Within ML-r²SCAN, the titanium dioxide (111) surface (space group Fm-3m) (from the bulk band edges) is found to have an ionisation energy of 7.2 eV.
Within ML-r²SCAN, the Zn3CaSe4 (100) surface (space group Cc) (from the bulk band edges) is found to have an ionisation energy of 5.6 eV.
Within ML-HSE, the HfZn2O4 (101) surface (space group Imma) (from the bulk band edges) is found to have an ionisation energy of 5.8 eV.
the Ba5P4H4PdW (100) surface (space group C2) (from the bulk band edges) was studied in ML-r²SCAN+rVV10, where its ionisation energy equals 3.0 eV.
the bismuth oxyselenide (103) surface (space group I4/mmm) (from the bulk band edges) was studied in ML-HSE, where its ionisation energy equals 5.3 eV.
Within ML-r²SCAN, the (001) surface of MgSiAs2 (space group Imm2) (from the bulk band edges) is found to have an ionisation energy of 5.3 eV.
the In3Mg2Si2Sb3P4 (100) surface (space group C2) (from the bulk band edges) was studied in ML-r²SCAN, where its ionisation energy equals 5.1 eV.
the WY6S12 (10-11) surface (space group R-3) (from the bulk band edges) was studied in ML-r²SCAN, where its ionisation energy equals 6.2 eV.